Approximate values: calculated results with some random noise added.

The migration barrier (in all three dimensions) obtained with approximate r2SCAN for Sc-vacancy-assisted migration of Sc-site Mg in bixbyite scandium sesquioxide (Ia-3, #206, charge state -4) (remark: The guest and the vacancy have formal charges of one sign, so they may repel, and be kept together only by the definition) is 2.31 eV.
At the approximate HSE06 level, the migration barrier (within the (0 0 1) plane) for Ge migration by the interstitial mechanism in SnO (P4/nmm, tetragonal, charge +2) is about 0.88 eV.
The entry for As-vacancy-assisted migration of As-site Sb in aluminium arsenide (charge state +1) (remark: The lowest form's or the saddle's largest moves, in the smaller cell and then in HSE06, add up to over 0.8 Å, so HSE06's value is less sure) records the approximate HSE06 migration barrier (in all three dimensions) as 2.80 eV.
Next is S migration by the vacancy mechanism in ZnSe (F-43m, zinc-blende, on Se's site, paired with a vacancy of Se, charge +2), where approximate HSE06 puts the migration barrier (in all three dimensions) at about 1.6 eV.
The short answer is that the approximate r2SCAN migration barrier (along [1 0 1]) for diffusion of interstitial Sb in monoclinic zirconium(IV) oxide (P21/c, #14, charge state +5) (remark: r2SCAN's barrier changed by -0.31 eV from the smaller supercell to the larger, so it may not be converged in the cell's size) is 1.76 eV.
If approximate r2SCAN is used for Al-vacancy-assisted migration of Al-site Y in θ-aluminum(III) oxide (C2/m, #12, charge state -3), the resulting migration barrier (along [0 1 0]) is about 2.95 eV.
If you need the migration barrier (within the (0 0 1) plane) for diffusion of interstitial K in bulk 2H-moly disulfide (P63/mmc, #194, charge state +1) (remark: r2SCAN's barrier changed by -0.35 eV from the smaller supercell to the larger, so it may not be converged in the cell's size), approximate HSE06 gives 0.89 eV.
